Na2ZrSn3Se6 (sodium zirconium tin selenide) [C2/m, No. 12], T = 300 K by ML-r2SCAN+rVV10 → isotopically pure lattice thermal conductivity 0.9 W/(m K)
La2Se2S [C2/m, No. 12], T = 300 K by ML-r2SCAN → isotopically pure lattice thermal conductivity 2.2 W/(m K)
Li4Sr3Ge2N6 [C2/m, No. 12], T = 300 K by ML-r2SCAN → isotopically pure lattice thermal conductivity 2.4 W/(m K)
Be2Bi2O5 [Pna21], temperature: 300 by ML-r2SCAN → mean lattice thermal conductivity with one isotope of each element at 300 K by the Boltzmann equation in r2SCAN 2.2 W/(m K)
Na6NiS4 (sodium nickel sulfide) [P6_3mc, No. 186], T = 300 K by ML-r2SCAN → isotopically pure lattice thermal conductivity 1.5 W/(m K)
ErHfSeNF2 [C222_1, No. 20], T = 300 K by ML-r2SCAN → isotopically pure lattice thermal conductivity 4 W/(m K)
ScIrF6 (scandium iridium fluoride) [R-3, No. 148], T = 300 K by ML-r2SCAN+U → isotopically pure lattice thermal conductivity 6 W/(m K)
NiFe3O5F [P21], at 300 K by ML-r2SCAN+U → isotopically pure lattice thermal conductivity 9 W/(m K)
C3H3N7O3 [P-1, No. 2], T = 300 K by ML-r2SCAN → isotopically pure lattice thermal conductivity 2.0 W/(m K)
CaCd2As2 (calcium cadmium arsenide) [P-3m1, No. 164], temperature: 300 by ML-r2SCAN+rVV10 → mean lattice thermal conductivity with one isotope of each element at 300 K by the Boltzmann equation in r2SCAN 2.6 W/(m K)
DySI [Pmmn], at 300 K by ML-r2SCAN+rVV10 → isotopically pure lattice thermal conductivity 2.3 W/(m K)
Ga3SeS3 [P3, No. 143], T = 300 K by ML-r2SCAN+rVV10 → isotopically pure lattice thermal conductivity 8 W/(m K)